orthorhombic TmCoB2 in Amm2, #38 / ML-r2SCAN, quasi-harmonic to first order / direction-averaged linear expansion coefficient α_L(300 K) computed with the r2SCAN functional: 7.4 ppm/°C
monoclinic Li2ZnTiTe4 in P2_1, #4 / ML-DFT (r2SCAN) (remark: without LO-TO splitting) / highest-frequency Γ mode without LO–TO splitting: 343 cm-1
monoclinic Ba2PbTeO6 in C2/m, #12 / ML-hybrid DFT (HSE06) / static ε_r: 27.9
Hf3RuCu2 in I-42m / ML-DFT (r2SCAN) / shear modulus: 57 GPa
CaWO4(001) with an Ag(001) overlayer / ML-r2SCAN+rVV10 with HSE06 band edges / n-SBH: 0.98 eV
monoclinic La3BiNTe in P2_1/m, #11 / ML-r2SCAN+rVV10 / enthalpy of formation: -1.54 eV atom⁻¹
monoclinic Th4SiAs3 in P2/c, #13 / ML-PBEsol with spin–orbit coupling / electron-phonon resistivity at 300 K: 20.2 uOhm cm
LiVCl4 in P2/c, (010) surface / ML-r2SCAN+rVV10 / valence band maximum below the vacuum level: 6.80 eV
orthorhombic ordered Mg1.5Zn0.5Ag in Cmmm, #65 / ML-DFT (r2SCAN) / enthalpy of formation: -0.15 eV atom⁻¹
orthorhombic ErMnZn in Pnma, #62, (102) face / ML-DFT (r2SCAN) / vacuum work function: 3.46 eV
hexagonal NbC8 in P6/mmm, #191 / ML-DFT (r2SCAN) / shear modulus: 172 GPa
tetragonal Sr2La3Cr2Mn2N10 in I4/mmm, #139 / ML-DFT (r2SCAN) / predicted band gap: 0.00 eV